Learned estimates of DFT results for known or invented materials (not first-principles results)

With ML-r²SCAN, we obtain for Sc<sub>2</sub>VO<sub>4</sub>(AsO<sub>4</sub>) in I-4m2 a hole mass of 3.7 m_e. With ML-r2SCAN+U, we obtain for MgNiScTaO6 in R3 a hole mass of 7.3 m_e. With ML-r2SCAN+U+rVV10, we obtain for strontium iron bismuth bromide (Sr<sub>2</sub>FeBi<sub>3</sub>Br<sub>16</sub>) in C2/m a hole mass of 3.23 m_e. With ML-r2SCAN+rVV10, we obtain for Ba6SbAs3 in P-1 a hole mass of 2.49 m_e.